ML estimates for real and hypothetical materials:

When the (001) surface of Cs3Pd6Ge4Si2 in Fmmm is calculated with ML-r²SCAN, the electron work function is 1.34 eV. We ran ML-r2SCAN with HSE06 band edges on an oxygen vacancy (VO) in MgZnSiO4 in Pnma (remark: further charges may be stable) and found that its charge-state transition level (+1/0) referenced to the VBM is 2.99 eV.